Surrogate-model predictions

A N interstitial defect next to a Te substitutional on C in 4H-silicon carbide was studied in ML-estimated HSE06 hybrid DFT, where its pair binding energy (EF = Ev + Eg/2, energy cost of separating the pair) equals 0.76 eV.

A Ti substitutional on Mg next to a Be substitutional on Mg in rocksalt magnesium oxide was studied in ML-HSE06 hybrid DFT, where its pair binding energy (EF = Ev + Eg/2, energy cost of separating the pair) equals 0.28 eV.

Within ML-estimated HSE06 hybrid DFT, a Mn interstitial defect next to a Si substitutional on Hf in orthorhombic hafnium oxide (Pca2₁) is found to have a pair binding energy (Si_Hf⁻² + Mnᵢ⁻¹ ⇌ (Si_Hf–Mnᵢ)⁻³, energy cost of separating the pair) of 0.74 eV.

A Sn substitutional on Al next to a Mn substitutional on Al in wurtzite aluminum nitride (P6₃mc) was studied in ML-estimated HSE06 hybrid DFT, where its pair binding energy (p-type limit, EF = Ev, energy cost of separating the pair) equals -1.05 eV.

A Li interstitial defect next to a Be interstitial defect in rutile germanium dioxide (P4₂/mnm) was studied in ML-HSE06 hybrid DFT, where its pair binding energy (neutral defects, energy cost of separating the pair) equals 0.11 eV.

A Sn substitutional on In next to a Hf substitutional on Ga in monoclinic IGZO (P2/m) (ordered alloy) was studied in estimated HSE06 hybrid DFT, where its pair binding energy (n-type limit, EF = Ec, energy cost of separating the pair) equals -0.23 eV.

A P substitutional on Al next to a Nb substitutional on Al in zincblende aluminum arsenide was studied in surrogate HSE06 hybrid DFT, where its pair binding energy (Nb_Al⁻¹ + P_Al⁰ ⇌ (Nb_Al–P_Al)⁻¹, energy cost of separating the pair) equals 0.5 eV.

A Na substitutional on Ga next to a Hf substitutional on Ga in wurtzite gallium nitride was studied in surrogate HSE06 hybrid DFT, where its pair binding energy (EF = Ev + Eg/2, energy cost of separating the pair) equals 1.09 eV.